## amorphous Sb39As28Se33
ML-r²SCAN+rVV10 results
remark: a learned potential made the glass
mean bond length: 2.654 Å

## amorphous Y62Co38 oxide
ML-r²SCAN+rVV10 results
remark: a learned potential made the glass
mean bond length: 2.221 Å

## melt-quenched amorphous Al35.8Sr2.9Hf2.9O50.2N8.2
ML-r²SCAN+rVV10 results
remark: a learned potential made the glass
mean bond length: 1.931 Å

## melt-quenched amorphous Y-doped TiO2 (13 cation % Y)
ML-r²SCAN+rVV10 results
remark: a learned potential made the glass
mean bond length: 2.005 Å